Estimated by a model fitted to DFT

Formula & Space group & System & Theory & Remark & Result \\
\hline
SiC & F-43m & -2 state of Sc on the Si site paired with a Si vacancy, 3C & ML-estimated HSE06 & - & migration barrier 4.01 eV \\
θ-Al2O3 & C2/m & Ca on Al's site next to Ge on Al's site & ML-HSE06 & - & E_B (neutral) 5.35 eV \\
cubic Y2O3 & Ia-3 & nearest-neighbor pair of a sodium atom at an interstitial site and nitrogen on the oxygen site & surrogate HSE06 & - & binding energy (positive if they attract) (Fermi level at the conduction band's bottom) 0.13 eV \\
bulk 2H-MoS2 & - & S_i interstitial beside a Si atom occupying a Mo site & ML-predicted HSE06 & - & binding energy with pair and constituents neutral 1.92 eV \\
HfO2 & Pca21 & mobile interstitial N with charge -3, polar orthorhombic & ML-predicted r2SCAN & - & migration barrier 1.28 eV \\
wurtzite ZnO & - & complex of substitutional Ag on the Zn site and Ca substituting for Zn at nearest-neighbour separation & estimated HSE06 & - & equilibrium binding energy at mid-gap 0.03 eV \\
zinc-blende InP & - & complex of gallium at a phosphorus site and a Sc_In substitution & ML-predicted HSE06 & shallow levels aren't counted & transition level above valence band (0/-1) 0.87 eV \\
wurtzite AlN & - & substitutional Zn on the Al sublattice next to a Co atom at an interstitial site & estimated HSE06 & - & energy released by the reaction Zn_Al(-1) + Co_i(0) → Zn_Al–Co_i(-1) 0.38 eV \\